| Crystal | Symmetry | Method | Formation energy [eV per atom] |
|---|---|---|---|
| SrPdO3 | P6_3/mmc | ML-r2SCAN | -1.58 |
| Hf2PtAl | P6_3/mmc | ML-r2SCAN | -0.80 |
| CsMgFe2Br8 | P-1 | ML-r2SCAN+U+rVV10 | -1.16 |
| BaHfF6 | Fm-3m | ML-r2SCAN+U+rVV10 | -3.92 |
| YIr6Cu | C2/m | ML-r2SCAN | -0.23 |
| IrTiNbPd | P4mm | ML-r2SCAN | -0.60 |
| LaVOTe2 | C2/m | ML-r2SCAN | -1.93 |
| Pd2PtMgIn2 | Pmc2_1 | ML-r2SCAN | -0.64 |